Estimates from a network trained on simulations for materials that may not exist (not simulated directly)

Calculations on Y2MgMnO6 [P21/c] with ML-r2SCAN meta-GGA yield a C66 of 105.7 GPa.